ML-r2SCAN with HSE06's shift gives amorphous Fe63Hf37 oxide (remark: a learned potential made the glass; this method failed a lab check) a refractive index at 633 nm of 2.099. ML-r2SCAN+rVV10 and r2SCAN gives K2TiHF7 (space group P21/m) a total infrared intensity of 6135 km/mol. ML-DFT (r2SCAN) gives Cu2IGe6 (space group P-1) a Young's modulus of 76 GPa. ML-r2SCAN+rVV10 predicts that AgMgSe2 (space group #123) has an absorption of a small sphere in water (400 to 700 nm) of 25.8 μm²/μm³. ML-DFT (r2SCAN) predicts that CuPdMg4 (space group #123) has an elastic constant (C66) of 54.7 GPa. ML-r2SCAN+rVV10 with HSE06 band edges predicts that hexagonal InN(0001)A with a hexagonal GaN(0001)A overlayer has a conduction offset (film less substrate) of 2.06 eV. ML-DFT (r2SCAN) gives V6PdGa (space group Pm) a bulk over shear modulus of 2.22. ML-DFT (r2SCAN) predicts that Rh8IrZnTa2 (space group #123) has a transverse sound speed of 3.19 km/s. ML-DFT (r2SCAN) predicts that amorphous Zr69B26Ta5 (remark: a learned potential made the glass) has a mean coordination of 11.6. ML-r2SCAN+rVV10 gives In2MnTe2S2 (space group #5) an isochoric specific heat at 298 K of 0.273 J/(g K). ML-DFT (r2SCAN) predicts that Pt9Sn2Ag2GaTi2 (space group #36) has an interband ε2 (3 eV) of 18.7. ML-r2SCAN shifted to the HSE06 gap predicts that Ti2CaO5 (space group #63) has a birefringence at 589 nm of 0.078.